Estimates for ideal, clean interfaces

formula; theory; remark; work of separation [J/m^2]
yttrium tetraboride (110) (P4/mbm)/Ti₆Ge₅(010) (Ibam) interface; estimated r²SCAN+rVV10; -; 3.09
titanium(10-10) (P6₃/mmc)/magnesium fluoride (100) (P4₂/mnm) interface; estimated r²SCAN+rVV10; this method failed a lab check: work of separation; 1.33
trimolybdenum silicide (110) (Pm-3n)/Sr₃GeO(100) (Pnma) interface; estimated r²SCAN+rVV10; this method failed a lab check: work of separation; 2.23
Cu₂ZnSiTe₄(001) (I-42m)/germanium telluride (100) (Fm-3m) interface; estimated r²SCAN+rVV10; -; 0.59
Fm-3m BaO(100) on I4mm BaSrTi2O6(110) [perovskite (100)]; estimated r²SCAN+rVV10; -; 3.03
CaMg₂Bi₂(10-11) (P-3m1)/cadmium fluoride (110) (Fm-3m) interface; estimated r²SCAN+rVV10; -; 1.27
Pm-3m FeNi3(110) on P3121 GaAsO4(01-12); estimated r²SCAN+rVV10; this method failed a lab check: work of separation; 1.85
barium hexafluorostannate (11-20) (R-3)/Ca₂ZnN₂(001) (I4/mmm) interface; estimated r²SCAN+rVV10; -; 0.67
molybdenum dioxide (010) (P2₁/c)/lithium bromide (110) (Fm-3m) interface; estimated r²SCAN+rVV10; this method failed a lab check: work of separation; 0.58
Ba₃Nb₂O₈(01-12) (R-3m)/cesium peroxide (011) (Immm) interface; estimated r²SCAN+rVV10; -; 0.37
nickel monoboride (110) (Cmcm)/YPt₃(110) (Pm-3m) interface; estimated r²SCAN+rVV10; -; 4.72
PdCu₃(110) (Pm-3m)/boron subphosphide (10-11) (R-3m) interface; estimated r²SCAN+rVV10; this method failed a lab check: work of separation; 3.39
CuZn(110) coating on vanadium disilicide (11−21); estimated r²SCAN+rVV10; this method has passed no lab check, and failed one on pairs that react; 2.3
ZrRh₃(100) (Pm-3m)/scandium monoselenide (100) (Fm-3m) interface; estimated r²SCAN+rVV10; -; 2.99
titanium monoxide (20-1) (C2/m)/tantalum carbide (100) (Fm-3m) interface; estimated r²SCAN+rVV10; -; 1.91
Hf₃Si₂(100) (P4/mbm)/LaCu₂(0001) (P6/mmm) interface; estimated r²SCAN+rVV10; -; 3.59
bismuth(0001) (R-3m)/zirconium pentatelluride (010) (Cmcm) interface; estimated r²SCAN+rVV10; -; 0.31
aluminum nitride (10-10) (P6₃mc)/beryllium selenide (100) (F-43m) interface; estimated r²SCAN+rVV10; -; 1.83
Fm-3m YB12(111) on I4/mmm In(101); estimated r²SCAN+rVV10; -; 1.61
Fm-3m Co2MnSi(111) on R-3m LiRhO2(0001); estimated r²SCAN+rVV10; this method failed a lab check: work of separation; 1.45
NbPd₃(112) (I4/mmm)/TbMg(111) (Pm-3m) interface; estimated r²SCAN+rVV10; -; 3.07
yttrium antimonide (100) (Fm-3m)/HfPdSn(100) (F-43m) interface; estimated r²SCAN+rVV10; this method failed a lab check: work of separation; 2.3
carbon(0001) (P6₃/mmc)/zirconia(100) (Pca2₁) interface; estimated r²SCAN+rVV10; this method failed a lab check: work of separation; 0.36
NdZn(111) (Pm-3m)/NbPd₃(101) (I4/mmm) interface; estimated r²SCAN+rVV10; -; 3.62